Surrogate-model predictions

Calculations on R-3m Ti8C5(01-12) on Fm-3m PbF2(110) with ML-r2SCAN+rVV10 (remark: this method failed a lab check: work of separation) yield a work of separation of 1.49 J/m².
Calculations on tetragonal La2O2Te(103) on top of rhombohedral KYS2(10-14) with ML-r2SCAN+rVV10 yield a work of separation of 1.12 J/m².
With ML-r2SCAN+rVV10, we obtain for CsCl-type HoRh(110) on top of hexagonal PbI2(0001) [4H polytype] (remark: this method failed a lab check: work of separation) a work of separation of 0.96 J/m².
With ML-r2SCAN+rVV10, we obtain for hexagonal TaSi2(0001) on top of monoclinic HfTe3(001) a work of separation of 1.38 J/m².